Task: estimate the ML-HSE06+SOC result for the junction between AlAs$_{1-x}$P$_x$ (x = 0.25) and MgS on AlAs$_{0.5625}$P$_{0.4375}$(001) (remark: this method failed a lab check).
Answer: conduction band step from AlAs$_{0.75}$P$_{0.25}$ to MgS 0.33 eV

Q: What does ML-HSE06+SOC give for the junction between Zn$_{0.125}$Cd$_{0.875}$S$_{0.1875}$Se$_{0.5}$Te$_{0.3125}$ and CdS$_{1-x}$Se$_x$ (x = 0.5625) on Hg$_{0.25}$Zn$_{0.75}$Te(001) (remark: this method failed a lab check)?
A: The conduction band step from Zn$_{0.125}$Cd$_{0.875}$S$_{0.1875}$Se$_{0.5}$Te$_{0.3125}$ to CdS$_{0.4375}$Se$_{0.5625}$ is -0.13 eV.

Task: estimate the ML-HSE06+SOC result for the junction between GaAs and In$_x$Ga$_{1-x}$As (x = 0.0625) on InP(001) (remark: this method failed a lab check).
Answer: conduction band step from GaAs to In$_{0.0625}$Ga$_{0.9375}$As -0.06 eV

Task: estimate the ML-HSE06+SOC result for the junction between Hg$_{0.0625}$Zn$_{0.75}$Cd$_{0.1875}$S$_{0.75}$Te$_{0.25}$ and Ge on Si(001) (remark: this method failed a lab check).
Answer: conduction band step from Hg$_{0.0625}$Zn$_{0.75}$Cd$_{0.1875}$S$_{0.75}$Te$_{0.25}$ to Ge 0.19 eV

Q: What does ML-HSE06+SOC give for the junction between Zn$_x$Mg$_{1-x}$Se (x = 0.125) and AlP$_{1-x}$Sb$_x$ (x = 0.875) on Zn$_{0.25}$Cd$_{0.75}$Se(001) (remark: this method failed a lab check)?
A: The conduction band step from Zn$_{0.125}$Mg$_{0.875}$Se to AlP$_{0.125}$Sb$_{0.875}$ is 0.23 eV.

Task: estimate the ML-HSE06+SOC result for the junction between In$_x$Ga$_{1-x}$As (x = 0.9375) and In$_{0.125}$Al$_{0.8125}$Ga$_{0.0625}$As$_{0.5625}$Sb$_{0.4375}$ on GaSb(001) (remark: this method failed a lab check).
Answer: conduction band step from In$_{0.9375}$Ga$_{0.0625}$As to In$_{0.125}$Al$_{0.8125}$Ga$_{0.0625}$As$_{0.5625}$Sb$_{0.4375}$ 1.13 eV

Q: What does ML-HSE06+SOC give for the junction between Si$_{1-x}$Ge$_x$ (x = 0.375) and Si$_{1-x}$Sn$_x$ (x = 0.0625) on Si$_{0.09375}$Ge$_{0.90625}$(001) (remark: this method failed a lab check)?
A: The conduction band step from Si$_{0.625}$Ge$_{0.375}$ to Si$_{0.9375}$Sn$_{0.0625}$ is -0.18 eV.

Q: What does ML-HSE06+SOC give for In0.5625Al0.25Ga0.1875As/AlAs0.8125Sb0.1875 on InP(001) (remark: this method failed a lab check)?
A: The conduction band step from In$_{0.5625}$Al$_{0.25}$Ga$_{0.1875}$As to AlAs$_{0.8125}$Sb$_{0.1875}$ is 0.45 eV.

Q: What does ML-HSE06+SOC give for InAs/Al0.625Ga0.375As0.6875Sb0.3125 on In0.55Ga0.45As(001) (remark: this method failed a lab check)?
A: The conduction band step from InAs to Al$_{0.625}$Ga$_{0.375}$As$_{0.6875}$Sb$_{0.3125}$ is 1.09 eV.

Task: estimate the ML-HSE06+SOC result for the junction between ZnS and In$_{0.125}$Al$_{0.875}$As$_{0.125}$Sb$_{0.875}$ on GaSb(110) (remark: this method failed a lab check).
Answer: conduction band step from ZnS to In$_{0.125}$Al$_{0.875}$As$_{0.125}$Sb$_{0.875}$ 1.10 eV

Q: What does ML-HSE06+SOC give for the junction between In$_{0.375}$Ga$_{0.625}$As$_{0.8125}$P$_{0.1875}$ and Zn$_{0.125}$Cd$_{0.4375}$Mg$_{0.4375}$S on GaAs(001) (remark: this method failed a lab check)?
A: The conduction band step from In$_{0.375}$Ga$_{0.625}$As$_{0.8125}$P$_{0.1875}$ to Zn$_{0.125}$Cd$_{0.4375}$Mg$_{0.4375}$S is 0.19 eV.

Q: What does ML-HSE06+SOC give for the junction between Si and Al$_{0.625}$Ga$_{0.375}$As$_{0.375}$Sb$_{0.625}$ on InP(001) (remark: this method failed a lab check)?
A: The conduction band step from Si to Al$_{0.625}$Ga$_{0.375}$As$_{0.375}$Sb$_{0.625}$ is 1.06 eV.

Task: estimate the ML-HSE06+SOC result for In0.375Ga0.625As0.125Sb0.875/In0.75Ga0.25As0.1875P0.8125 on InAs(001) (remark: this method failed a lab check).
Answer: conduction band step from In$_{0.375}$Ga$_{0.625}$As$_{0.125}$Sb$_{0.875}$ to In$_{0.75}$Ga$_{0.25}$As$_{0.1875}$P$_{0.8125}$ -0.28 eV

Task: estimate the ML-HSE06+SOC result for GaSb/MgS0.4375Te0.5625 on AlP0.375Sb0.625(110) (remark: this method failed a lab check).
Answer: conduction band step from GaSb to MgS$_{0.4375}$Te$_{0.5625}$ 0.37 eV

Q: What does ML-HSE06+SOC give for the junction between InAs$_{1-x}$P$_x$ (x = 0.8125) and AlAs$_{1-x}$Sb$_x$ (x = 0.5625) on InP(110) (remark: this method failed a lab check)?
A: The conduction band step from InAs$_{0.1875}$P$_{0.8125}$ to AlAs$_{0.4375}$Sb$_{0.5625}$ is 0.60 eV.

Task: estimate the ML-HSE06+SOC result for the junction between Al$_{0.75}$Ga$_{0.25}$As$_{0.5}$P$_{0.5}$ and AlAs on AlSb(001) (remark: this method failed a lab check).
Answer: conduction band step from Al$_{0.75}$Ga$_{0.25}$As$_{0.5}$P$_{0.5}$ to AlAs 0.19 eV

Q: What does ML-HSE06+SOC give for the junction between AlAs$_{1-x}$Sb$_x$ (x = 0.75) and In$_{0.125}$Ga$_{0.875}$As$_{0.875}$Sb$_{0.125}$ on GaAs(110) (remark: this method failed a lab check)?
A: The conduction band step from AlAs$_{0.25}$Sb$_{0.75}$ to In$_{0.125}$Ga$_{0.875}$As$_{0.875}$Sb$_{0.125}$ is 0.13 eV.

Task: estimate the ML-HSE06+SOC result for the junction between Ge and Zn$_x$Cd$_{1-x}$S (x = 0.1875) on GaAs$_{0.6875}$P$_{0.3125}$(001) (remark: this method failed a lab check).
Answer: conduction band step from Ge to Zn$_{0.1875}$Cd$_{0.8125}$S -0.49 eV

Q: What does ML-HSE06+SOC give for In0.125Al0.8125Ga0.0625N/In0.0625Al0.875Ga0.0625N on GaN(0001) (remark: this method failed a lab check)?
A: The conduction band step from In$_{0.125}$Al$_{0.8125}$Ga$_{0.0625}$N to In$_{0.0625}$Al$_{0.875}$Ga$_{0.0625}$N is 0.34 eV.

Task: estimate the ML-HSE06+SOC result for the junction between In$_x$Al$_{1-x}$N (x = 0.125) and Mg$_x$Zn$_{1-x}$O (x = 0.1875) on GaN(0001) (remark: this method failed a lab check).
Answer: conduction band step from In$_{0.125}$Al$_{0.875}$N to Mg$_{0.1875}$Zn$_{0.8125}$O -0.78 eV

Task: estimate the ML-HSE06+SOC result for GaAs/GaAs0.9375Sb0.0625 on GaAs(001) (remark: this method failed a lab check).
Answer: conduction band step from GaAs to GaAs$_{0.9375}$Sb$_{0.0625}$ -0.05 eV

Task: estimate the ML-HSE06+SOC result for the junction between Cd$_x$Mg$_{1-x}$Te (x = 0.625) and MgTe on CdTe(001) (remark: this method failed a lab check).
Answer: conduction band step from Cd$_{0.625}$Mg$_{0.375}$Te to MgTe 0.68 eV

Task: estimate the ML-HSE06+SOC result for the junction between GaAs$_{1-x}$Sb$_x$ (x = 0.6875) and Zn$_{0.75}$Cd$_{0.25}$Se$_{0.1875}$Te$_{0.8125}$ on In$_{0.75}$Al$_{0.25}$As(001) (remark: this method failed a lab check).
Answer: conduction band step from GaAs$_{0.3125}$Sb$_{0.6875}$ to Zn$_{0.75}$Cd$_{0.25}$Se$_{0.1875}$Te$_{0.8125}$ 0.44 eV

Q: What does ML-HSE06+SOC give for the junction between In$_x$Ga$_{1-x}$Sb (x = 0.125) and AlAs$_{1-x}$Sb$_x$ (x = 0.9375) on GaSb(001) (remark: this method failed a lab check)?
A: The conduction band step from In$_{0.125}$Ga$_{0.875}$Sb to AlAs$_{0.0625}$Sb$_{0.9375}$ is 0.52 eV.

Q: What does ML-HSE06+SOC give for the junction between CdS and MgTe on ZnTe(001) (remark: this method failed a lab check)?
A: The conduction band step from CdS to MgTe is 1.66 eV.

Q: What does ML-HSE06+SOC give for the junction between In$_x$Ga$_{1-x}$As (x = 0.125) and In$_{0.5625}$Al$_{0.4375}$As$_{0.875}$Sb$_{0.125}$ on GaSb(001) (remark: this method failed a lab check)?
A: The conduction band step from In$_{0.125}$Ga$_{0.875}$As to In$_{0.5625}$Al$_{0.4375}$As$_{0.875}$Sb$_{0.125}$ is 0.41 eV.

Q: What does ML-HSE06+SOC give for CdTe/In0.625Al0.375Sb on In0.6875Al0.3125Sb(110) (remark: this method failed a lab check)?
A: The conduction band step from CdTe to In$_{0.625}$Al$_{0.375}$Sb is -0.04 eV.

Q: What does ML-HSE06+SOC give for the junction between In$_x$Ga$_{1-x}$As (x = 0.4375) and In$_{0.3125}$Al$_{0.6875}$As$_{0.625}$Sb$_{0.375}$ on GaAs(001) (remark: this method failed a lab check)?
A: The conduction band step from In$_{0.4375}$Ga$_{0.5625}$As to In$_{0.3125}$Al$_{0.6875}$As$_{0.625}$Sb$_{0.375}$ is 0.51 eV.

Q: What does ML-HSE06+SOC give for the junction between Hg$_x$Zn$_{1-x}$Se (x = 0.625) and Al$_x$Ga$_{1-x}$Sb (x = 0.125) on GaSb(110) (remark: this method failed a lab check)?
A: The conduction band step from Hg$_{0.625}$Zn$_{0.375}$Se to Al$_{0.125}$Ga$_{0.875}$Sb is 1.25 eV.

Task: estimate the ML-HSE06+SOC result for Al0.75Ga0.25As0.625Sb0.375/AlP on Ge(110) (remark: this method failed a lab check).
Answer: conduction band step from Al$_{0.75}$Ga$_{0.25}$As$_{0.625}$Sb$_{0.375}$ to AlP -0.16 eV

Q: What does ML-HSE06+SOC give for the junction between InAs and In$_{0.1875}$Ga$_{0.8125}$As$_{0.1875}$Sb$_{0.8125}$ on AlSb(001) (remark: this method failed a lab check)?
A: The conduction band step from InAs to In$_{0.1875}$Ga$_{0.8125}$As$_{0.1875}$Sb$_{0.8125}$ is 0.56 eV.

Task: estimate the ML-HSE06+SOC result for the junction between Al$_{0.0625}$Ga$_{0.9375}$P$_{0.5}$Sb$_{0.5}$ and GaAs$_{1-x}$P$_x$ (x = 0.6875) on GaP(001) (remark: this method failed a lab check).
Answer: conduction band step from Al$_{0.0625}$Ga$_{0.9375}$P$_{0.5}$Sb$_{0.5}$ to GaAs$_{0.3125}$P$_{0.6875}$ 0.34 eV